Compound  Method  Remark  min(W_sep, 2γ_metal) [J/m²]
Al-terminated AlB₂(0001)/Pd(111) interface  ML-r²SCAN+rVV10  this method failed a lab check  3.92
SnO₂(110)/NiAl(110) interface  ML-r²SCAN+rVV10  this method failed a lab check  1.78